Approximate values from a learned model for possibly hypothetical materials (not first-principles results):

With ML-r²SCAN+rVV10 with HSE06 band edges, we obtain for a film of K(110) on Nb<sub>2</sub>O<sub>5</sub>(100) a Schottky barrier height for electrons of 0.17 eV.
With ML-r²SCAN+rVV10 with HSE06 band edges, we obtain for a film of TiAl(101) on Li<sub>2</sub>O(111) a Schottky barrier height for electrons of 4.85 eV.
With ML-r²SCAN+rVV10 with HSE06 band edges, we obtain for a film of Pb(111) on WO<sub>3</sub>(010) a Schottky barrier height for electrons of 0.09 eV.
With ML-r²SCAN+rVV10 with HSE06 band edges, we obtain for a film of W(110) on rutile-type GeO<sub>2</sub>(110) a Schottky barrier height for electrons of 0.77 eV.
Calculations on a film of Ir(001) on MoO<sub>3</sub>(100) with ML-r²SCAN+rVV10 with HSE06 band edges yield a Schottky barrier height for electrons of 0.38 eV.
Calculations on a film of Sn(100) on polar orthorhombic hafnia-type ZrO<sub>2</sub>(210) with ML-r²SCAN+rVV10 with HSE06 band edges yield a Schottky barrier height for electrons of 1.83 eV.
With ML-r²SCAN+rVV10 with HSE06 band edges, we obtain for a film of Ba(110) on LiTaO<sub>3</sub>(11−20) a Schottky barrier height for electrons of 0.50 eV.
With ML-r²SCAN+rVV10 with HSE06 band edges, we obtain for Ba(110) on MgAl2O4(001) (spinel structure) a Schottky barrier height for electrons of 1.48 eV.
Calculations on a film of Pd(001) on Sn-terminated SrSnO<sub>3</sub>(010) with ML-r²SCAN+rVV10 with HSE06 band edges yield a Schottky barrier height for electrons of 1.50 eV.
With ML-r²SCAN+rVV10 with HSE06 band edges, we obtain for a film of Al(111) on PbF<sub>2</sub>(110) a Schottky barrier height for electrons of 1.77 eV.
Calculations on a film of Ni(001) on diamond-type C(001) with ML-r²SCAN+rVV10 with HSE06 band edges yield a Schottky barrier height for electrons of 4.38 eV.
Calculations on CuZn(110) on ZrO2(001) (tetragonal zirconia structure) with ML-r²SCAN+rVV10 with HSE06 band edges yield a Schottky barrier height for electrons of 1.11 eV.
With ML-r²SCAN+rVV10 with HSE06 band edges, we obtain for CuZn(110) on KCl(001) (rock salt structure) a Schottky barrier height for electrons of 3.38 eV.
Calculations on a film of Ag(001) on BeAl<sub>2</sub>O<sub>4</sub>(100) with ML-r²SCAN+rVV10 with HSE06 band edges yield a Schottky barrier height for electrons of 5.27 eV.
With ML-r²SCAN+rVV10 with HSE06 band edges, we obtain for a film of Cu<sub>3</sub>Au(111) on corundum-type Ga<sub>2</sub>O<sub>3</sub>(11−20) a Schottky barrier height for electrons of 0.84 eV.
Calculations on Sc(0001) on BaO-ended BaTiO3(001) (cubic perovskite structure) with ML-r²SCAN+rVV10 with HSE06 band edges yield a Schottky barrier height for electrons of -0.02 eV.
Calculations on Co(0001) on ZnAl2O4(001) (spinel structure) with ML-r²SCAN+rVV10 with HSE06 band edges yield a Schottky barrier height for electrons of 2.65 eV.
With ML-r²SCAN+rVV10 with HSE06 band edges, we obtain for a film of CoAl(110) on BaO(001) a Schottky barrier height for electrons of 1.83 eV.
With ML-r²SCAN+rVV10 with HSE06 band edges, we obtain for a film of Os(0001) on CaO(001) a Schottky barrier height for electrons of 3.05 eV.
Calculations on a film of RuAl(110) on ZnO(10−10) with ML-r²SCAN+rVV10 with HSE06 band edges yield a Schottky barrier height for electrons of -0.01 eV.
Calculations on a film of Re(0001) on ZnO(10−10) with ML-r²SCAN+rVV10 with HSE06 band edges yield a Schottky barrier height for electrons of 0.03 eV.
With ML-r²SCAN+rVV10 with HSE06 band edges, we obtain for a film of Zn(0001) on BeO(11−20) a Schottky barrier height for electrons of 4.62 eV.
With ML-r²SCAN+rVV10 with HSE06 band edges, we obtain for a film of Sn(100) on AlPO<sub>4</sub>(10−12) a Schottky barrier height for electrons of 2.65 eV.
With ML-r²SCAN+rVV10 with HSE06 band edges, we obtain for a film of Cu(111) on Li<sub>2</sub>O(111) a Schottky barrier height for electrons of 5.14 eV.